* YOF in R-3m, Pr_Y, at the chemical potential limit most favorable to the defect: ML-r2SCAN with HSE06 band edges (remark: further charges may be stable) formation energy with Fermi level in mid gap 0.4 eV
* RbCu2VS4 (rubidium copper vanadium sulfide) in Ama2, W_Cu, at the chemical potential limit most favorable to the defect: ML-r2SCAN with HSE06 band edges (remark: further charges may be stable) formation energy with Fermi level in mid gap 2.9 eV
* Na12Pu9TeAs5S26 in Pnma, Na_As, at the chemical potential limit most favorable to the defect: ML-r2SCAN with HSE06 band edges (remark: further charges may be stable) formation energy with Fermi level in mid gap 0.9 eV
* PtCOI2 in C2/c, In on C's site: an ML model of the study of a defect (r2SCAN+rVV10, against HSE06's band edges, with one trapped carrier's self-interaction removed) (remark: further charges may be stable) defect's formation energy in mid-gap, under the growth that favours it 2.4 eV
* RhSnCl5 (rhodium tin chloride) in P21, Sb_Sn: an ML model of the study of a defect (r2SCAN+rVV10, against HSE06's band edges) (remark: further charges may be stable) defect's formation energy in mid-gap, under the growth that favours it 0.8 eV
* ordered Cs0.5K0.5CuTe0.5S0.5 in Pmmn, O_S, at the chemical potential limit most favorable to the defect: ML-r2SCAN with HSE06 band edges (remark: further charges may be stable) formation energy with Fermi level in mid gap 1.3 eV
* C-type Pr2O3, I_O, at the chemical potential limit most favorable to the defect: ML-r2SCAN with HSE06 band edges (remark: further charges may be stable) formation energy with Fermi level in mid gap 1.0 eV
* Mg2GeS4 in Pnma, Li_Mg, at the chemical potential limit most favorable to the defect: ML-r2SCAN with HSE06 band edges (remark: further charges may be stable) formation energy with Fermi level in mid gap 0.2 eV
* B6US12 in R-3, S_i, at the chemical potential limit most favorable to the defect: ML-r2SCAN with HSE06 band edges (remark: further charges may be stable) formation energy with Fermi level in mid gap 0.7 eV
* Rb2BeSiO4 in F-43m, Ba_Rb: an ML model of the study of a defect (r2SCAN, against HSE06's band edges, with one trapped carrier's self-interaction removed) (remark: further charges may be stable) defect's formation energy in mid-gap, under the growth that favours it 0.3 eV
* alumotantite (AlTaO4), Li_i: an ML model of the study of a defect (r2SCAN, against HSE06's band edges) (remark: further charges may be stable) defect's formation energy in mid-gap, under the growth that favours it -0.5 eV
* MgAl2Se4 in R-3m, Ca on Mg's site, in the growth that favours it most: ML-r2SCAN+rVV10 with HSE06 band edges (remark: further charges may be stable) formation energy with Fermi level in mid gap 0.2 eV
* CdSnF6 (cadmium tin fluoride) in P-1, V_Cd, at the chemical potential limit most favorable to the defect: ML-r2SCAN with HSE06 band edges (remark: further charges may be stable) formation energy with Fermi level in mid gap 2.3 eV
* ordered Ga0.5Al0.5P in P-4m2, Ag_Ga: an ML model of the study of a defect (r2SCAN, against HSE06's band edges, with one trapped carrier's self-interaction removed) (remark: further charges may be stable) defect's formation energy in mid-gap, under the growth that favours it 1.7 eV
* LaCrSe3 (lanthanum chromium selenide) in Pnma, V_Cr, at the chemical potential limit most favorable to the defect: ML-r2SCAN+rVV10 with HSE06 band edges (remark: further charges may be stable) formation energy with Fermi level in mid gap 1.4 eV
* BaSbO2Cl in Cmcm, Cr_Sb, at the chemical potential limit most favorable to the defect: ML-r2SCAN with HSE06 band edges (remark: further charges may be stable) formation energy with Fermi level in mid gap 1.3 eV